formula, symmetry, system, method, remark, result
monolayer BiOI on NiSi2(110), -, -, ML-r2SCAN+rVV10, -, Wad (unrelaxed) 0.29 J/m^2
amorphous Dy61Si19Ti20 oxide, -, -, ML-DFT (r2SCAN), a learned potential made the glass, energy of formation per atom -3.27 eV atom⁻¹
Ti13Pd2, "P-1, #2", -, ML-r2SCAN+rVV10, -, predicted Eg 0.00 eV
ordered SbTe0.5S2.5, "Pmmn, #59", -, ML-hybrid DFT (HSE06), -, predicted Eg 0.98 eV
CsVO3, "Pma2, #28", (011) facet, ML-DFT (r2SCAN), -, specific surface energy 0.25 J/m^2
monolayer ZrSe3 on TiN(100), -, -, ML-r2SCAN+rVV10, -, Wad (unrelaxed) 1.37 J/m^2
Ca2SeBr2, "I4_1/amd, #141", -, ML-r2SCAN+rVV10, -, effective hole mass 1.51 m_e
CaMg6Zr, "P4/mmm, #123", -, ML-DFT (r2SCAN), -, modulus of rigidity 24.5 GPa